1. Rh(111)–ML MoSi2N4 interface: ML-r²SCAN+rVV10 unrelaxed W_sep 0.5 J/m2
2. HfN(100)–ML TiS3 interface: ML-r²SCAN+rVV10 unrelaxed W_sep 3.5 J/m2
3. CoSi2(110)–ML MoS2 interface: ML-r²SCAN+rVV10 unrelaxed W_sep 0.7 J/m2
4. Ru(10-11)–ML Bi2Se3 interface: ML-r²SCAN+rVV10 unrelaxed W_sep 4.1 J/m2
5. monolayer WSe2 on W(110): ML-r²SCAN+rVV10 unrelaxed W_sep 1.3 J/m2
6. Mg(10-10)–ML MoSe2 interface: ML-r²SCAN+rVV10 unrelaxed W_sep 0.5 J/m2
7. monolayer SnSe on HfSiS: ML-r²SCAN+rVV10 unrelaxed W_sep 0.4 J/m2
8. Td-WTe2–ML PtSe2 interface: ML-r²SCAN+rVV10 unrelaxed W_sep 0.3 J/m2
9. monolayer GaS on 1T-TaSe2: ML-r²SCAN+rVV10 unrelaxed W_sep 0.3 J/m2
10. Sb(01-12)–ML GeSe interface: ML-r²SCAN+rVV10 unrelaxed W_sep 0.4 J/m2
11. CoSi2(111)–ML SnSe2 interface: ML-r²SCAN+rVV10 unrelaxed W_sep 1.2 J/m2
12. Al(110)–ML Bi2Se3 interface: ML-r²SCAN+rVV10 unrelaxed W_sep 1.1 J/m2
13. monolayer BiOCl on Ir(100): ML-r²SCAN+rVV10 unrelaxed W_sep 0.7 J/m2
14. Ru(11-20)–ML BiOCl interface: ML-r²SCAN+rVV10 unrelaxed W_sep 0.9 J/m2
15. monolayer GeS on NiTe2: ML-r²SCAN+rVV10 unrelaxed W_sep 0.4 J/m2
16. Al(111)–ML PdSe2 interface: ML-r²SCAN+rVV10 unrelaxed W_sep 2.3 J/m2
17. monolayer h-BN on AuIn2(111): ML-r²SCAN+rVV10 unrelaxed W_sep 0.3 J/m2
18. Rh(100)–ML InSe interface: ML-r²SCAN+rVV10 unrelaxed W_sep 1.9 J/m2
19. VSe2–ML SnS2 interface: ML-r²SCAN+rVV10 unrelaxed W_sep 0.2 J/m2
20. HfN(100)–ML WSSe (Se side down) interface: ML-r²SCAN+rVV10 unrelaxed W_sep 1.0 J/m2
21. Os(10-10)–ML PtTe2 interface: ML-r²SCAN+rVV10 unrelaxed W_sep 2.3 J/m2
22. Y(0001)–ML HfSe2 interface: ML-r²SCAN+rVV10 unrelaxed W_sep 2.1 J/m2
23. HfTe2–ML BiOBr interface: ML-r²SCAN+rVV10 unrelaxed W_sep 0.2 J/m2
24. RuO2(110)–ML MoSe2 interface: ML-r²SCAN+rVV10 unrelaxed W_sep 0.4 J/m2
25. Mg(10-10)–ML SnSe2 interface: ML-r²SCAN+rVV10 unrelaxed W_sep 5.9 J/m2
26. Ir(110)–ML PdS2 interface: ML-r²SCAN+rVV10 unrelaxed W_sep 2.7 J/m2
27. monolayer PtTe2 on IrO2(110): ML-r²SCAN+rVV10 unrelaxed W_sep 1.2 J/m2
28. PtTe–ML SnSe2 interface: ML-r²SCAN+rVV10 unrelaxed W_sep 0.3 J/m2
29. HfSiS–ML WSSe (S side down) interface: ML-r²SCAN+rVV10 unrelaxed W_sep 0.3 J/m2
30. monolayer ZrNCl on Ir(111): ML-r²SCAN+rVV10 unrelaxed W_sep 0.4 J/m2
31. Cd(0001)–ML SnS interface: ML-r²SCAN+rVV10 unrelaxed W_sep 0.5 J/m2
32. Mo(110)–ML PtS2 interface: ML-r²SCAN+rVV10 unrelaxed W_sep 2.3 J/m2